# Neural-network predictions for known or invented materials (not first-principles results)

ordered Hf3Ag3Sn3Sb0.5As0.5 (Pmmm) by ML-HSE => predicted band-gap energy 0.00 eV
AlNO4 (P6_1) by ML-HSE => predicted band-gap energy 5.46 eV